A machine-learned model estimated all of the following values to approximate the stated functional; they are not calculations or measurements. Some random noise has been added.

Result for the Mo_Y–V_Y pair in cubic yttria, ML-HSE06 level, pairing energy (neutral defects, > 0 is attractive): about 3.71 eV.
Modelling the Cd–Pd complex (Cd_{Ge}–Pd_{i}) in zinc-blende Si0.5Ge0.5 (F-43m, no. 216, alloy with ordered site occupancy) with ML-HSE06, one finds that the binding energy of the complex (neutral pair from neutral constituents, > 0 is attractive) is 1.30 eV.
Property: segregation energy per atom (most stable interface position minus a position inside the semiconductor); system: V₃Pt on Ge (111) with interstitial Ta at the interface (remark: an idealized interface); ML-r2SCAN value: -2.69 eV.
With the ML-r2SCAN functional, the relaxed work of separation for W (110) deposited over N at a dose of 9.2e14 cm^-2 on X2 oxyorthosilicate-type Y₂SiO₅ (-111) (remark: not checked against measurements) works out to 0.9 J/m².
We consider diamond-cubic germanium containing an interstitial Cu atom attached to a monovacancy with two Si substituted in its first shell, for which the ML-HSE06 sequential binding energy (energy with which the preformed neutral cluster holds one further neutral interstitial) is 3.8 eV.
With ML-HSE06, the pair binding energy (energy released on pairing) for neutral defects for H on S's site next to interstitial Hf in 2H-MoS2 (P63/mmc) is about 1.34 eV.
In this work, the E_bind (isolated defects minus complex) for neutral pair from neutral constituents for Al_Ge-Zr_Ge in diamond-cubic germanium at the ML-HSE06 level is 0.0 eV.
For a vanadium interstitial defect adjacent to an antimony dopant on an oxygen site in zircon (ZrSiO$_4$), ML-HSE06 gives the complex binding energy for neutral pair from neutral constituents (isolated defects minus complex) as about 3.52 eV.
At the ML-HSE06 level, the binding energy of the complex (neutral pair from neutral constituents, positive = bound) for a gold interstitial defect next to bismuth at the oxygen position (Au(i)–Bi(O)) in quartz-type germanium dioxide is 0.2 eV.
The ML-HSE06 overall cluster binding energy (all species neutral, positive when more stable than the fully separated parts) for a complex of one vacancy and one Zn and two N on adjoining lattice sites in diamond-cubic Ge (Fd$\bar{3}$m, No. 227) is 4.1 eV.
Estimated work of separation after relaxation for the Pb (111)/Si-ended caesium chloride-type RuSi (111) interface with 1.4e15 B atoms per square centimetre (remark: not checked against measurements) (ML-r2SCAN): about 0.5 J/m².
For the Eb (neutral defects, isolated defects minus complex) for germanium-site zinc neighboring an oxygen vacancy defect in α-quartz germanium(IV) oxide (P3₁21, #152), the ML-HSE06 value is 4.6 eV.
Property: binding energy (positive if they attract) (between neutral defects); system: the (As_Te–O_i) defect complex in ZnTe (zinc telluride); ML-HSE06 value: 1.2 eV.
The association energy (positive = bound) for neutral pair from neutral constituents for a zirconium-site vacancy neighboring an arsenic-for-silicon substitution (V<sub>Zr</sub>–As<sub>Si</sub>) in zircon-type ZrSiO<sub>4</sub>, according to ML-HSE06, is about 4.61 eV.
Method: ML-HSE06; property: association energy for neutral defects (positive = bound); structure: Br on Se's site next to interstitial Pd in zinc-blende ZnSe (F-43m); value: 0.61 eV.
The predicted interstitial detachment energy (cost of moving the added interstitial far from the cluster, all species neutral) for an extra Ru atom between lattice sites held at the vacancy-dopant cluster GeV in diamond cubic Si, using ML-HSE06, is 3.90 eV.
Applied to the complex formed by Ge-site F and Si-site Ba in zinc blende Si₀.₅Ge₀.₅ (compositionally ordered alloy), ML-HSE06 gives the pairing energy (energy cost of separating the pair) for neutral defects as about 3.8 eV.
